Surrogate-model predictions

Fm-3m RbBr(100) on P4/nmm LiOH(001) by ML-predicted r²SCAN+rVV10 → interface separation energy 0.3 J m⁻²